Learned estimates of DFT results for known or invented materials (not first-principles results)

With ML-DFT (r2SCAN), we obtain for Fe₇Pr₇CeSb₂₃ (P3m1, trigonal) a plasma frequency of 1.97 eV.
Calculations on GaZnAsO₄ (C2/m, monoclinic) with ML-r2SCAN+U yield a formation energy of -1.68 eV/atom.
With ML-HSE06+SOC, we obtain for the junction between InGaAs (In content 81.25%) and Al₀.₆₂₅Ga₀.₃₇₅As₀.₄₃₇₅Sb₀.₅₆₂₅ on InP(001) (remark: this method failed a lab check) a hole barrier from the first layer into the second of -0.11 eV.
Calculations on the Zn₂AgTaAs₂Se₄Te₂(101) surface (I222, orthorhombic) with ML-DFT (r2SCAN) yield a surface energy of 0.29 J/m2.
With ML-DFT (r2SCAN), we obtain for the GaZn₂CuTe₄(001) surface (I4̄, tetragonal) an ionization potential of 4.98 eV.
With ML-r2SCAN+rVV10, we obtain for Pd₃Rb₂Se₄ (Fddd, orthorhombic) a hole mass of 1.57 m_e.
Calculations on a Td-WTe₂ contact to 1L WSi₂N₄ with ML-r2SCAN+rVV10 yield a unrelaxed work of separation of 0.27 J/m².
With ML-DFT (r2SCAN), we obtain for Mg₃Pb/amorphous HfO₂ (remark: a learned potential made the glass) a unrelaxed work of separation of 1.78 J/m².
With ML-DFT (r2SCAN), we obtain for the CrPd₄(021) surface (Cmmm, orthorhombic) a work function of 4.62 eV.
Calculations on Cu as a dilute alloying solute in aluminum (Fm3̄m, cubic) with ML-DFT (r2SCAN) yield a heat of solution from its element of -0.09 eV.
Calculations on the Co₉AlHf₉(100) surface (I422, tetragonal) with ML-DFT (r2SCAN) yield a work function of 4.02 eV.
Calculations on AuAgK₂S₂ (C2/m, monoclinic) with ML-DFT (r2SCAN) yield a mean lattice thermal conductivity with one isotope of each element at 300 K by the Boltzmann equation in r2SCAN of 0.98 W/(m K).
With ML-r2SCAN+U, we obtain for MnCoAc₂O₆ (P3m1, trigonal) a bulk modulus of 169 GPa.
Calculations on the Zn₃C₂O₆(110) surface (P1̄, triclinic) (from the bulk band edges) with ML-hybrid DFT (HSE06) yield an ionization potential of 7.75 eV.
Calculations on ScAu₃O₆ (P1̄, triclinic) with ML-r2SCANh yield a predicted band gap of 2.14 eV.
With ML-r2SCAN+rVV10 with HSE06 band edges, we obtain for monolayer MoSi2N4 on Zn(0001) (remark: this method failed a lab check) an electron barrier of 0.35 eV.
Calculations on the (01-15) surface of Rb2Hf(BO3)2 (R-3m) with ML-DFT (r2SCAN) yield an ionization potential of 4.67 eV.
With ML-r2SCAN+rVV10, we obtain for a BaTiO₃(210) (P4mm)/Ta₃N₅(110) (Cmcm) junction (remark: this method failed a lab check) a work of separation of 1.83 J/m².
Calculations on CaMgO₄ (P2₁/c, monoclinic) with ML-r2SCAN+rVV10 yield a formation energy of -2.03 eV/atom.
Calculations on barium in palladium at 550 K with ML-DFT (r2SCAN) yield a free energy of segregation to grain boundaries of -1.45 eV.
Calculations on a Li-on-Mg substitution (Li_Mg) in ZnMgSi₂As₄ (I4̄, tetragonal) with ML-hybrid DFT (HSE06) (remark: further charges may be stable) yield a transition level above valence band (0/-1) of 0.04 eV.
With ML-HSE06+SOC, we obtain for the junction between GaN and MgZnO (Mg content 37.5%) on AlN(0001) (remark: this method failed a lab check) an electron barrier from the first layer into the second of 0.11 eV.
With ML-DFT (r2SCAN), we obtain for AlGaCaSe₄ (I4̄, tetragonal) an electronic permittivity of 5.23.
Calculations on the Ga₂Cu₂Pt(010) surface (C2/m, monoclinic) with ML-DFT (r2SCAN) yield a surface energy of 1.25 J/m2.